Predictions of a model fitted to DFT for known or invented materials:

[ML-r2SCAN+rVV10] In3S4Sb [#2], 300 K: isotopically pure lattice thermal conductivity = 0.9 W m⁻¹ K⁻¹